About these data: all values are estimated by a machine-learned model of the named method and are neither calculated nor measured. Some random noise has been added.

Surrogate HSE06 hybrid DFT | the Nb_Si–Sc_Ge center in zinc blende GeSi (alloy with ordered site occupancy) | association energy (neutral pair from neutral constituents, positive if bound) | 2.90 eV
According to surrogate HSE06 hybrid DFT, the binding energy of the complex (energy cost of separating the pair) for neutral defects for a F interstitial defect paired with substitutional Cr (F_i–Cr_Si) in elemental silicon (Si) equals 1.0 eV.
In the case of Na on Si's site next to Zr on Si's site in zinc-blende SiGe (F-43m, an ordered alloy), the association energy (positive if bound) for neutral pair from neutral constituents from surrogate HSE06 hybrid DFT is 2.3 eV.
If you need the Eb for neutral pair from neutral constituents (> 0 is attractive) for an interstitial Ta atom adjacent to Sn on the Ge site (Ta_i–Sn_Ge) in zinc blende Si0.5Ge0.5 (F-43m, alloy in an ordered configuration), surrogate HSE06 hybrid DFT gives 0.2 eV.
For a vacant site bordered by four Be in substitutional positions in diamond cubic silicon with a single Ag interstitial attached, the neutral-interstitial binding energy at the surrogate HSE06 hybrid DFT level of theory is 3.3 eV.
For the interstitial trapping energy (energy before capture minus energy after, neutral charge states throughout) for an extra O atom between lattice sites held at a dopant-vacancy complex of composition NV in silicon, the surrogate HSE06 hybrid DFT value is 2.61 eV.
As for a vacancy whose nearest neighbours include two Se and one C in diamond-cubic Ge (Fd-3m), the total binding energy (energy released on assembling the neutral cluster from isolated neutral defects) with surrogate HSE06 hybrid DFT comes out at 4.51 eV.
Applied to the complex formed when the B interstitial joins the dopant-decorated vacancy NV in diamond-cubic Ge (Fd-3m) (remark: all defects neutral), surrogate HSE06 hybrid DFT gives the binding energy of the added interstitial as 4.4 eV.
What does surrogate HSE06 hybrid DFT give for the sequential binding energy (energy with which the preformed neutral cluster holds one further neutral interstitial) of the defect in silicon made by adding the O_i defect to the vacancy-dopant cluster B2V? 2.9 eV.
Applied to the nitrogen–zirconium complex (N_i–Zr_Ge) in zinc-blende Si0.5Ge0.5 (F-43m, No. 216, ordered alloy), surrogate HSE06 hybrid DFT gives the association energy (neutral pair from neutral constituents, energy cost of separating the pair) as about 2.8 eV.
For the pair binding energy (neutral defects, positive means attraction) of the Cu-B pair (Cu<sub>Ge</sub>–B<sub>i</sub>) in zinc-blende GeSi (F-43m, ordered mixed crystal), surrogate HSE06 hybrid DFT yields 3.4 eV.
At the surrogate HSE06 hybrid DFT level, the interstitial-to-cluster binding energy for the Sc_i defect held at a monovacancy with one Sn substituted in its first shell in elemental silicon (remark: all defects neutral) is 2.8 eV.
Note on a complex of a substitutional Ba impurity at the Ge site and a substitutional Sc impurity at the Ge site in zinc-blende Si<sub>0.5</sub>Ge<sub>0.5</sub> (ordered alloy phase): binding energy (positive if they attract) (between neutral defects) with surrogate HSE06 hybrid DFT is about 1.8 eV.
The short answer is that the surrogate HSE06 hybrid DFT interstitial detachment energy (cost of moving the added interstitial far from the cluster, all species neutral) for one H atom in an interstitial position held at a vacant site bordered by four P in substitutional positions in diamond cubic elemental silicon (No. 227) is about 2.02 eV.
With the surrogate HSE06 hybrid DFT functional, the E_b for neutral pair from neutral constituents (positive if bound) for the Re–Mo complex (Re_Ge–Mo_Ge) in α-Ge works out to about 1.7 eV.
Evaluating the trap binding energy (last interstitial only, all species neutral, positive if trapped) for the Si4V cluster in diamond-cubic Ge (Fd-3m) with the Ta interstitial attached with surrogate HSE06 hybrid DFT gives 3.7 eV.
Applied to B on Ge's site next to W on Ge's site in diamond-cubic Ge (Fd-3m), surrogate HSE06 hybrid DFT gives the complex binding energy (neutral defects, energy released on pairing) as 0.5 eV.
